compound  theory  remark  barrier height for holes going from the first layer to the second layer [eV]
InGaP (In fraction 0.5)–AlGaAs (Al fraction 0.375) heterointerface, strained to GaP (001)  ML-HSE06 with spin–orbit coupling  this method failed a lab check  -0.30
InGaP (In fraction 0.3125)–Al0.0625Ga0.9375As0.5625P0.4375 heterointerface, strained to In0.125Al0.875As (001)  ML-HSE06 with spin–orbit coupling  this method failed a lab check  -0.24
GaPSb (Sb fraction 0.3125)–InGaP (In fraction 0.5) heterointerface, strained to GaAs (110)  ML-HSE06 with spin–orbit coupling  this method failed a lab check  0.60
HgCdS (Hg fraction 0.0625)–MgSSe (Se fraction 0.6875) heterointerface, strained to InP (001)  ML-HSE06 with spin–orbit coupling  this method failed a lab check  0.34